# Predictions of a model fitted to DFT for possibly hypothetical materials

Crystal, Space group, Case, Functional, Remark, Result
Pt(001) on BN(0001) (layered boron nitride structure), -, -, ML-r2SCAN+rVV10 with HSE06 band edges, -, n-type Schottky barrier height 4.1 eV
germanium dioxide (110) (P4₂/mnm) covered by titanium trisulfide (001) (P2₁/m), -, -, ML-r2SCAN+rVV10, this method failed a lab check, interface separation energy 0.3 J/m^2
cubic AgRu₂O₄, Fd-3m, -, ML-r2SCAN, -, formation energy from the elements -0.8 eV per atom
Ge₄₁As₁₆Si₂Te₄₁ glass, -, -, ML-r2SCAN+rVV10, a learned potential made the glass, mass per unit volume 5.3 g/cm3
monoclinic Y₃AlSbS₇, C2, -, ML-r2SCAN, -, formation energy from the elements -1.7 eV per atom
tetragonal ZnAlBS₄, I-4, zinc-on-boron antisite, ML-r2SCAN with HSE06 band edges, further charges may be stable, donor level (+/0) above E_v 0.5 eV
HgCdO₂(11-1) (C2/m) covered by gallium oxide (10-11) (R-3c), -, -, ML-r2SCAN+rVV10, this method failed a lab check, interface separation energy 1.2 J/m^2
monoclinic Tl₆Te₇(1 0 -2), P2₁/m, from the bulk band edges, ML-r2SCAN, -, IP 4.6 eV
trigonal CaGeN, P-3m1, -, ML-r2SCAN, -, formation energy from the elements -0.7 eV per atom
cubic Hf₃U₃Cr₃Co₃Sb₈, I-43d, -, ML-PBEsol, -, bulk resistivity at room temperature 183 micro-ohm cm
hexagonal CoRh₃, P6₃/mmc, "interchange of one Rh atom and one Co atom, charge: 0", ML-r2SCAN, -, formation energy of a close antisite pair 0.1 eV
amorphous Ti64Ba36 oxide, -, -, ML-r2SCAN, a learned potential made the glass, static k value 19